A fitted model's guesses for materials that may not exist:

ML-r2SCAN with HSE06's shift predicts that amorphous Zr-Y-Si-O-N (cation ratio Zr:Y:Si = 67:26:7, N/(N+O) = 0.46) (remark: a learned potential made the glass; this method failed a lab check) has a predicted Tauc band gap of 3.21 eV.
ML-r2SCAN with HSE06's shift gives amorphous In–As–S (8 at.% In, 33 at.% As and 59 at.% S) (remark: a learned potential made the glass; this method failed a lab check) a predicted Tauc band gap of 1.98 eV.
ML-r2SCAN with HSE06's shift predicts that amorphous Zr0.45Hf0.31Pb0.24Ox (remark: a learned potential made the glass; this method failed a lab check) has a predicted Tauc band gap of 3.90 eV.
ML-r2SCAN with HSE06's shift gives amorphous Zr0.45Al0.29Mg0.15Ba0.11Ox (remark: a learned potential made the glass; this method failed a lab check) a predicted Tauc band gap of 5.39 eV.
ML-r2SCAN with HSE06's shift predicts that amorphous Hf0.52La0.27Te0.21Ox (remark: a learned potential made the glass; this method failed a lab check) has a predicted Tauc band gap of 4.16 eV.
ML-r2SCAN with HSE06's shift predicts that amorphous Pb–In–Ge–Se (46 at.% Pb, 10 at.% In, 20 at.% Ge and 24 at.% Se) (remark: a learned potential made the glass; this method failed a lab check) has a predicted Tauc band gap of 0.70 eV.
ML-r2SCAN with HSE06's shift predicts that amorphous Hf0.56Al0.36Ti0.08Ox (remark: a learned potential made the glass; this method failed a lab check) has a predicted Tauc band gap of 4.37 eV.
ML-r2SCAN with HSE06's shift gives amorphous B0.71Ti0.22Ta0.07Ox (remark: a learned potential made the glass; this method failed a lab check) a predicted Tauc band gap of 4.64 eV.
ML-r2SCAN with HSE06's shift predicts that amorphous Hf70Sb30 oxide (remark: a learned potential made the glass; this method failed a lab check) has a predicted Tauc band gap of 4.36 eV.
ML-r2SCAN with HSE06's shift predicts that amorphous Hf0.4Si0.39Al0.21Ox (remark: a learned potential made the glass; this method failed a lab check) has a predicted Tauc band gap of 5.98 eV.
ML-r2SCAN with HSE06's shift gives amorphous AlTiSiOx (Al:Ti:Si = 77:12:11) (remark: a learned potential made the glass; this method failed a lab check) a predicted Tauc band gap of 4.36 eV.
ML-r2SCAN with HSE06's shift predicts that amorphous Ga78Al22 oxide (remark: a learned potential made the glass; this method failed a lab check) has a predicted Tauc band gap of 3.59 eV.